# Estimates from a network trained on simulations for known or invented materials (not first-principles results)

Calculations on the Al3Ta/amorphous HfO2 interface, interfacial oxygen 4.5 nm⁻² with ML-r²SCAN (remark: a learned potential made the glass) yield a unrelaxed work of separation of 2.82 J/m².
With ML-r²SCAN, we obtain for BeTa on amorphous HfSiO4 (remark: a learned potential made the glass) a unrelaxed work of separation of 2.22 J/m².
Calculations on crystalline Mo3YN4 on amorphous Al2O3 with ML-r²SCAN (remark: a learned potential made the glass) yield a unrelaxed work of separation of 1.76 J/m².
Calculations on the GaIn/amorphous Al2O3 interface, interfacial oxygen 2 nm⁻² with ML-r²SCAN (remark: a learned potential made the glass) yield a unrelaxed work of separation of 1.52 J/m².
With ML-r²SCAN, we obtain for the Zr3Ir/amorphous SiO2 interface (remark: a learned potential made the glass) a unrelaxed work of separation of 2.80 J/m².
Calculations on Bi3Pd on amorphous HfO2 with ML-r²SCAN (remark: a learned potential made the glass) yield a unrelaxed work of separation of 0.17 J/m².
Calculations on the crystalline Hf3WC4/amorphous ZrO2 interface, interfacial oxygen 2 nm⁻² with ML-r²SCAN (remark: a learned potential made the glass) yield a unrelaxed work of separation of 4.16 J/m².
Calculations on the Sb3Hf/amorphous ZrO2 interface with ML-r²SCAN (remark: a learned potential made the glass) yield a unrelaxed work of separation of 1.21 J/m².